Within ML-r²SCAN, ZrAu2Al2 (P4/nmm) is found to have a mean sound velocity v_m of 2.3 km/s.